Estimated by a model fitted to DFT

compound  theory  remark  W_sep [J m⁻²]
Pbcn Mo2C(101) on Im-3m Li(100)  ML-r2SCAN+rVV10  -  2.5
tetragonal MgSiAs2 (110) grown on trigonal Sm2O2S (0001)  ML-r2SCAN+rVV10  -  0.9
fcc Cu (100) grown on L12 Ni3Si (110)  ML-r2SCAN+rVV10  -  4.2
CsCl-type YbIn (100) grown on orthorhombic Ta3I7 (001)  ML-r2SCAN+rVV10  this method failed a lab check: work of separation  0.9
fcc Pd (110) grown on orthorhombic GdAlO3 (001)  ML-r2SCAN+rVV10  this method failed a lab check: work of separation  1.8
Pnma CaTiO3(010) on Pna21 CdP2(110)  ML-r2SCAN+rVV10  -  0.7
orthorhombic HfSi2 (010) grown on tetragonal Zr3GeO8 (001)  ML-r2SCAN+rVV10  this method failed a lab check: work of separation  3.3
Pm-3m LaCd(110) on P63/mmc Hf(0001)  ML-r2SCAN+rVV10  -  2.5
orthorhombic PtSi (100) grown on tetragonal Li2CN2 (101)  ML-r2SCAN+rVV10  this method failed a lab check: work of separation  0.8
I-42d CaGeN2(001) on P63mc MgTe(11-20)  ML-r2SCAN+rVV10  -  1.4
fcc Cu (110) grown on WC-type MoP (10-11)  ML-r2SCAN+rVV10  -  3.3
bcc Na (110) grown on rhombohedral Cs2O (0001)  ML-r2SCAN+rVV10  this method failed a lab check: work of separation  0.2
cubic V3Ge (100) grown on tetragonal NbAs (001)  ML-r2SCAN+rVV10  -  4.9
hexagonal Nb5N6 (10-10) grown on ZrSi2-type HfGe2 (010)  ML-r2SCAN+rVV10  -  3.8
C40 NbGe2 (10-10) grown on fcc Pb (100)  ML-r2SCAN+rVV10  -  1.5
cubic ScB12 (110) grown on B2 TiTc (110)  ML-r2SCAN+rVV10  -  5.4